Predictions of a model fitted to DFT for possibly hypothetical materials (not simulated directly).

With ML-r²SCAN+rVV10 with HSE06 band edges, we obtain for LiF(100) (Fm-3m) on an AgAlS2(101) (I-42d) substrate a conduction offset (film less substrate) of 4.06 eV.

With ML-r²SCAN+rVV10 with HSE06 band edges, we obtain for BaSnO3(110) (Pm-3m) on a CaZrO3(001) (Pnma) substrate a conduction offset (film less substrate) of -3.12 eV.

Calculations on BaSiN2(010) (Cmce) on an AgAlO2(10-10) (P6_3/mmc) substrate with ML-r²SCAN+rVV10 with HSE06 band edges yield a conduction offset (film less substrate) of 3.40 eV.

With ML-r²SCAN+rVV10 with HSE06 band edges, we obtain for Fdd2 PtF4(100) on Fm-3m CaTe(100) a conduction offset (film less substrate) of -0.51 eV.

With ML-r²SCAN+rVV10 with HSE06 band edges, we obtain for XeIF7(001) (I4/m) on a SiO2(10-11) (P3_221) substrate, lattice match 4 a conduction offset (film less substrate) of -2.95 eV.

Calculations on TiO2(100) (P4_2/mnm) on a Ba3SiO5(110) (I4/mcm) substrate with ML-r²SCAN+rVV10 with HSE06 band edges yield a conduction offset (film less substrate) of -2.72 eV.

With ML-r²SCAN+rVV10 with HSE06 band edges, we obtain for Sr3Ti2O7(001) (I4/mmm) on a Rb2PtS2(011) (Immm) substrate, lattice match 2 a conduction offset (film less substrate) of -0.18 eV.

Calculations on NaInS2(10-14) (R-3m) on a ScAlN2(110) (Pmc2_1) [wurtzite (10-10)] substrate with ML-r²SCAN+rVV10 with HSE06 band edges yield a conduction offset (film less substrate) of -1.80 eV.

Calculations on CaCO3(0001) (R-3c) on a BaSnO3(100) (Pm-3m) substrate with ML-r²SCAN+rVV10 with HSE06 band edges yield a conduction offset (film less substrate) of 4.45 eV.

With ML-r²SCAN+rVV10 with HSE06 band edges, we obtain for I-42d AgAlS2(101) on I4/mcm Ba3TiS5(001) a conduction offset (film less substrate) of 0.21 eV.

With ML-r²SCAN+rVV10 with HSE06 band edges, we obtain for R-3m Sb2Te3(0001) on I-42d AgGaTe2(110), fit 2 a conduction offset (film less substrate) of -0.63 eV.

With ML-r²SCAN+rVV10 with HSE06 band edges, we obtain for Al2O3(0001) (R-3c) on a SiGe(110) (F-43m) substrate, lattice match 2 a conduction offset (film less substrate) of 3.61 eV.